However they are worded, all statements below give machine-learned estimates of the named method's results, not calculations or measurements. Some random noise has been added.

[estimated HSE06] The complex binding energy (isolated defects minus complex) for neutral pair from neutral constituents for Te on O's site next to interstitial Ti in ZrSiO4 (I41/amd) is 0.72 eV.
For Be on the Ge sublattice at the interface of HfGe$_{2}$ on Ge (001) (remark: an idealized interface), the estimated r²SCAN interfacial segregation energy is -1.0 eV.
For the binding energy E$_b$ (> 0 is attractive) for neutral defects for a Bi–Sb defect pair (Bi$_{\mathrm{O}}$–Sb$_{\mathrm{O}}$) in beta-gallium oxide, the estimated HSE06 value is about -0.5 eV.
Estimated HSE06 | the lithium–carbon complex (Liᵢ–Cᵢ) in Si | binding energy (positive if they attract) (between neutral defects) | about 1.25 eV
With the estimated HSE06 functional, the E_bind for neutral pair from neutral constituents (energy cost of separating the pair) for the silver-sodium pair (Ag_i–Na_i) in diamond-cubic Ge works out to about 0.7 eV.
Turning to In (101) on LiNbO$_{3}$ (11-20) (lithium niobate structure) with Mn impurities at 4.9e14 cm⁻² between them (remark: not checked against measurements), the estimated r²SCAN relaxed separation work (lower of the values for leaving the impurity on the film or on the substrate) amounts to 0.4 J/m².
